Estimates for ideal, clean interfaces

compound; functional; remark; work of separation [J m⁻²]
Pb(100)/MgTe2(100) stack; ML-estimated r²SCAN+rVV10; this method failed a lab check: work of separation; 0.44
ZnSnP2(110)/LaCrO3(001) stack; ML-estimated r²SCAN+rVV10; -; 1.57
B-type pentoxide-structured Ta2O5(110)/Au(111) interface; ML-estimated r²SCAN+rVV10; this method failed a lab check: a work of adhesion's change between two substrates; 0.73
Sb(0001)/MoP(10-10) stack; ML-estimated r²SCAN+rVV10; -; 0.77
WN(10-12)/BAs(110) stack; ML-estimated r²SCAN+rVV10; this method failed a lab check: work of separation; 3.03
ZrSi2(010)/hexagonal NbN(10-11) stack; ML-estimated r²SCAN+rVV10; -; 4.26
Y2C3(100)/AuZn(100) stack; ML-estimated r²SCAN+rVV10; -; 2.29
TiSi2(001) (C49 type)/CuAu(101) interface; ML-estimated r²SCAN+rVV10; this method has passed no lab check, and failed one on pairs that react; 2.65
Rb2HgO2(101)/SrCaGe(001) stack; ML-estimated r²SCAN+rVV10; -; 0.83
Nb(100)/NiF2(100) stack; ML-estimated r²SCAN+rVV10; this method failed a lab check: work of separation; 1.3
Pt2Si(112)/SnS(100) stack; ML-estimated r²SCAN+rVV10; this method failed a lab check: work of separation; 1.15
V3B4(001)/RuAl(110) stack; ML-estimated r²SCAN+rVV10; -; 4.91
Rh(100)/Nb3Ge(100) stack; ML-estimated r²SCAN+rVV10; -; 5.37
tetragonal MoO2(100)/IrF3(0001) stack; ML-estimated r²SCAN+rVV10; this method failed a lab check: work of separation; 1.43
ZrRh3(110)/cubic LaAlO3(110) stack; ML-estimated r²SCAN+rVV10; this method failed a lab check: work of separation; 2.2
AuSn4(001)/MnGa(001) stack; ML-estimated r²SCAN+rVV10; -; 2.45
TmAu(111)/cubic GeTe(100) stack; ML-estimated r²SCAN+rVV10; this method failed a lab check: work of separation; 2.02
Fm-3m Pd(110) on P-3m1 PtSe2(0001); ML-estimated r²SCAN+rVV10; -; 1.71
I4/mmm In(101) on Fm-3m Rh(100); ML-estimated r²SCAN+rVV10; -; 3.55
Nb6C5(11-1)/SrSb2O6(11-20) stack; ML-estimated r²SCAN+rVV10; this method failed a lab check: work of separation; 3.72
YNiSb(110)/TbNiSb(110) stack; ML-estimated r²SCAN+rVV10; -; 2.84
P42/mnm MgF2(110) on Pmc21 InGaN2(010) [wurtzite (10-10)]; ML-estimated r²SCAN+rVV10; -; 0.59
ZrC(100)/YbHg(100) stack; ML-estimated r²SCAN+rVV10; -; 2.01
Pm-3m BaMoO3(100) on Cmcm YGe(111); ML-estimated r²SCAN+rVV10; -; 1.99
Sr-terminated orthorhombic perovskite-structured SrHfO3(010)/Sn(100) interface; ML-estimated r²SCAN+rVV10; this method failed a lab check: a work of adhesion's change between two substrates; 0.71
Fm-3m Co2MnAl(100) on Pbam Ca2SnO4(010); ML-estimated r²SCAN+rVV10; this method failed a lab check: work of separation; 2.79
wurtzite-structured AlN(10−10)/Ba(110) interface; ML-estimated r²SCAN+rVV10; this method failed its lab check; 1.58
Hf-terminated orthorhombic perovskite-structured SrHfO3(010)/Sn(100) interface; ML-estimated r²SCAN+rVV10; this method failed a lab check: a work of adhesion's change between two substrates; 0.71
Th2N2Te(101)/La2O2Se(0001) stack; ML-estimated r²SCAN+rVV10; -; 0.92
ZrPtGe(001)/Co2B(101) stack; ML-estimated r²SCAN+rVV10; -; 3.86
TbZn(110)/HgPo(100) stack; ML-estimated r²SCAN+rVV10; -; 1.88
M′-fergusonite-structured YTaO4(−111)/Cr(110) interface; ML-estimated r²SCAN+rVV10; this method failed a lab check: a work of adhesion's change between two substrates; 1.69